Ce2HfAs2Br4 [P-3m1] was studied in ML-DFT (r2SCAN), where its static permittivity equals 14.5.
K2Zr22Ti3O52 [P312] was studied in ML-DFT (r2SCAN), where its static permittivity equals 22.3.
LiNb3O8 [Cmmm] was studied in ML-hybrid DFT (HSE06), where its static permittivity equals 54.5.
Within ML-r²SCAN+U, Li12MnO7 [Pnma] is found to have a static permittivity of 9.8.
Mg5Si5Te2As3S5 [P-1] was studied in ML-r²SCANh, where its static permittivity equals 9.5.
KTeO3 [P21/m] was studied in ML-DFT (r2SCAN), where its static permittivity equals 15.1.
Within ML-hybrid DFT (HSE06), Hg3Cr2O9 [P21/m] is found to have a static permittivity of 9.1.
Sr5(AsO4)3Br [P63/m] was studied in ML-DFT (r2SCAN), where its static permittivity equals 10.2.